{"formula": "trigonal TbGa2BWN2", "sg": "P3m1", "xc": "ML-r2SCAN meta-GGA", "Im ε_inter at ħω = 1 eV": 19.5}
{"formula": "triclinic RhTa3(AsO4)6", "sg": "P1", "xc": "ML-r2SCAN+U and HSE06", "optical index n": 1.81}
{"formula": "monoclinic Sr3Ni4Zn2", "sg": "P21/m", "xc": "ML-r2SCAN meta-GGA", "633 nm reflectance [%]": 53.7}
{"formula": "NbRhVZn", "sg": "I-4m2", "xc": "ML-r2SCAN meta-GGA", "Poisson's coefficient ν": 0.329}
{"formula": "tetragonal LaAgGa3", "sg": "I-4m2", "xc": "ML-r2SCAN meta-GGA", "650 nm reflectance [%]": 55.5}
{"formula": "hexagonal MnBi (10-11)/orthorhombic GeSe (100) stack", "xc": "ML-r2SCAN+rVV10", "shortest nearest-neighbour distance across the interface [Å]": 2.54}
{"formula": "monoclinic Pd3Pt2Sn4", "sg": "C2/m", "xc": "ML-r2SCAN meta-GGA", "DFT+SOC formation energy [eV atom⁻¹]": -0.45}
{"formula": "rhombohedral Cu2MnSiS4", "sg": "R32", "xc": "ML-r2SCAN and PBEsol+U", "highest piezoelectric d constant for shear deformation [pC/N]": 4.8}